Estimates for ideal, clean interfaces

At the ML-estimated r2SCAN+rVV10 level, K(110) on MgTiO3(10−14) (ilmenite structure) (remark: this method failed a lab check: a work of adhesion's change between two substrates) shows a work of separation of 0.67 J/m². At the ML-estimated r2SCAN+rVV10 level, Al(111) on Al-ended V2AlC(0001) (211 MAX structure) (remark: this method has passed no lab check, and failed one on pairs that react) shows a work of separation of 2.26 J/m².